Machine-learning estimates, not calculations

crystal & functional & remark & result \\
\hline
film of Rh(001) on CoO-terminated PtCoO$_2$(01$\bar{1}$1) & ML-r2SCAN+rVV10 & this method has passed no lab check, and failed one on pairs that react & separation work 2.98 J/m^2 \\
C2 Ni5Ge3(100) on Pnnm Pd2B(110) & ML-r2SCAN+rVV10 & - & ideal work of separation (W$_{sep}$) 3.16 J/m^2 \\
Fd-3m TiW(110) [bcc (110)] on Pnma Rb2ZnCl4(010) & ML-r2SCAN+rVV10 & this method failed a lab check: work of separation & ideal work of separation (W$_{sep}$) 0.73 J/m^2 \\
Ti$_3$InN(100) on top of SrNbO$_3$(010) & ML-r2SCAN+rVV10 & - & ideal work of separation (W$_{sep}$) 3.98 J/m^2 \\